Surrogate-model predictions for possibly hypothetical materials (not calculations).

Au(111)/single-layer PdSe<sub>2</sub> was studied in ML-r2SCAN+rVV10 with HSE06 band edges (remark: this method failed a lab check), where its n-type Schottky barrier height equals 0.87 eV.
Cu<sub>2</sub>GeTe<sub>3</sub> (Imm2, #44) was studied in ML-r²SCAN, where its average linear thermal expansivity at room temperature equals 10.8 ×10⁻⁶ K⁻¹.
Ga<sub>0.875</sub>Al<sub>0.125</sub>N/In<sub>0.0625</sub>Al<sub>0.6875</sub>Ga<sub>0.25</sub>N, pseudomorphic on GaN(0001) was studied in ML-HSE06 + SOC (remark: this method failed a lab check), where its CBO (In<sub>0.0625</sub>Al<sub>0.6875</sub>Ga<sub>0.25</sub>N − Al<sub>0.125</sub>Ga<sub>0.875</sub>N) equals 0.46 eV.
Within an ML model of the study of a defect (r2SCAN+rVV10, against HSE06's band edges), N incorporated on the P sublattice (N<sub>P</sub>) in ThPI (R-3m, #166) (remark: further charges may be stable) is found to have a defect formation enthalpy at mid-gap E<sub>F</sub> under the growth conditions most favourable to the defect of 0.92 eV.
Within ML-r2SCAN+rVV10 with HSE06 band edges, a Sc<sub>2</sub>S<sub>3</sub>(001)/Ta<sub>3</sub>N<sub>5</sub>(001) heterostructure is found to have a VBO (Sc<sub>2</sub>S<sub>3</sub> − Ta<sub>3</sub>N<sub>5</sub>) of -0.09 eV.
β-Al<sub>0.5</sub>In<sub>0.25</sub>Ga<sub>1.25</sub>O<sub>3</sub>/β-In<sub>0.5</sub>Al<sub>1.5</sub>O<sub>3</sub>, pseudomorphic on β-Al<sub>0.5</sub>Ga<sub>1.5</sub>O<sub>3</sub>(001) was studied in an ML model of a dielectric-dependent hybrid + SOC (remark: this method failed a lab check), where its CBO (β-Al<sub>1.5</sub>In<sub>0.5</sub>O<sub>3</sub> − β-Al<sub>0.5</sub>In<sub>0.25</sub>Ga<sub>1.25</sub>O<sub>3</sub>) equals 0.59 eV.
K<sub>7</sub>Sc<sub>3</sub>Ta<sub>21</sub>S<sub>46</sub> (potassium scandium tantalum sulfide) (Cm, #8) was studied in ML-r²SCAN, where its E<sub>f</sub> equals -1.43 eV per atom.
Within ML-HSE, the Y-Mg-In-Fe compound Y<sub>6</sub>MgIn<sub>3</sub>Fe<sub>34</sub> (I4/mmm, #139) is found to have an E<sub>f</sub> of -0.03 eV per atom.
Within ML-r2SCAN+rVV10, La<sub>2</sub>Pd<sub>2</sub>Si (lanthanum palladium silicide) (C2/c, #15) is found to have an E<sub>f</sub> of -0.89 eV per atom.
Within ML-r²SCAN, the (10-1) facet of LiAgHfTe<sub>3</sub> (lithium silver hafnium telluride) (P2<sub>1</sub>/m, #11) is found to have an E<sub>vac</sub> − E<sub>VBM</sub> of 4.16 eV.
PtIn<sub>2</sub>(111) deposited on SrMg<sub>2</sub>N<sub>2</sub>(0001), coincidence cell 3 was studied in ML-r2SCAN+rVV10 (remark: this method failed a lab check), where its W<sub>sep</sub> equals 1.05 J/m^2.
Within ML-HSE06 + SOC, In0.625Ga0.375As/AlAs0.9375P0.0625 on GaAs(001) (remark: this method failed a lab check) is found to have a VBO (In<sub>0.625</sub>Ga<sub>0.375</sub>As − AlAs<sub>0.9375</sub>P<sub>0.0625</sub>) of 0.81 eV.
C<sub>10</sub>H<sub>14</sub>NO<sub>5</sub>Nb (P2<sub>1</sub>, #4) was studied in ML-r2SCAN+rVV10, where its electron effective mass m* equals 10.7 m₀.
CuHgFeS<sub>3</sub> (copper mercury iron sulfide) (C2, #5) was studied in ML-r²SCAN, where its bulk modulus B<sub>0</sub> equals 68 GPa.
A Mg-on-Sr antisite defect (Mg<sub>Sr</sub>) in Sr<sub>2</sub>MgAl<sub>2</sub>As<sub>4</sub> (strontium magnesium aluminum arsenide) (C2/m, #12) (in the growth that favours it most) was studied in ML-r2SCAN+rVV10 with HSE06 band edges (remark: further charges may be stable), where its midgap formation energy equals 0.79 eV.
The (112) facet of Hf-V-Cr compound HfVCr (Cmcm, #63) was studied in ML-r²SCAN, where its work function equals 3.79 eV.
a TiO<sub>2</sub>(112) [I4<sub>1</sub>/amd]/Cu<sub>3</sub>NbS<sub>4</sub>(110) heterostructure was studied in ML-r2SCAN+rVV10 with HSE06 band edges, where its VBO (TiO<sub>2</sub> − Cu<sub>3</sub>NbS<sub>4</sub>) equals -2.64 eV.
CsCl2 (Pnna) was studied in ML-r2SCAN+rVV10, where its predicted E<sub>g</sub> equals 2.81 eV.
Li<sub>4</sub>Re<sub>2</sub>O<sub>9</sub> (lithium rhenium oxide) (P-3c1, #165) was studied in ML-r2SCAN+rVV10, where its bulk modulus B<sub>0</sub> equals 76 GPa.
Sb-Te-Ge-P glass (20 at.% Te, 19 at.% Ge and 13 at.% P, balance Sb) was studied in ML-r2SCAN+rVV10 (remark: a learned potential made the glass), where its material density equals 5.64 g cm⁻³.
The germanium–silicon anti-site defect pair in Zr<sub>2</sub>GeSi<sub>4</sub> (Cmcm, #63) (charge: 0) was studied in ML-r²SCAN, where its energy required to interchange two atoms on nearby lattice sites equals -0.06 eV.
Within ML-r2SCAN with HSE06 band edges, Se vacancy in CoSnSe (Pbca) (remark: further charges may be stable) is found to have a trap level E<sub>t</sub> − E<sub>v</sub> (+/0) of 0.30 eV.
Within an ML model of a learned potential, scandium silicon oxide glass (Si/(Sc+Si) = 0.45) is found to have a mass density ρ<sub>m</sub> of 3.08 g cm⁻³.
the Ga(010)/MoSi<sub>2</sub>(001) interface was studied in ML-r2SCAN+rVV10 (remark: this method failed a lab check), where its W<sub>sep</sub> equals 2.23 J/m^2.